Estimates, from a fitted model

ML-estimated volume per atom [Å³]
Na2RbGe13.6Si3.4 22.5
AsCCs2F5OSe2 22.7
CdH16C6Br4S2O 13.30
AgCa2IO2 21.0
Mn2CoGe2Se6O (P-421m) 23.4
Ag2H5C6SFGe5 15.23
Al7Ge6La4 22.4
copper manganese tungsten oxide Cu2MnWO6 11.26